Calculated results with some random noise added

* monoclinic HfO2 (space group P2_1/c, #14), Ba_Hf: approximate HSE06 (remark: the host may rearrange around Ba_Hf(+1); a lower state of Ba_Hf(+1) may be missing; the host may rearrange around Ba_Hf(0)) transition level above valence band (+1/0) 0.29 eV
* 4H-SiC, C_Si–C_i: approximate HSE06 transition level above valence band (0/-1) 2.82 eV
* alpha-Al2O3, Ge_Al–Y_Al: approximate HSE06 transition level above valence band (+1/-1) 5.47 eV
* GaN, C_Ga–Ge_Ga: approximate HSE06 transition level above valence band (+2/+1) 2.39 eV